Surrogate-model predictions

Compound; Space group; System; Functional; Binding energy (positive if they attract) (Si_O(+4) + F_i(-1) → Si_O–F_i(+3)) [eV]
ceria (CeO2); Fm-3m; Si on O's site next to interstitial F; ML-estimated DFT-HSE06; 1.53